Surrogate-model predictions

Compound; Space group; System; Theory; Result
alpha-quartz SiO2; P3221; complex formed by a vacant O site and an interstitial H atom; ML-HSE06 hybrid DFT; binding energy Eb for (Va(O)–H(i))[1−] from Va(O)[0] + H(i)[1−] (positive = bound) 0.18 eV
wurtzite ZnO; P63mc; vacancy of O next to interstitial vanadium (V, which isn't a vacancy); estimated HSE06 hybrid DFT; binding energy Eb for neutral pair from neutral constituents (positive = bound) 0.5 eV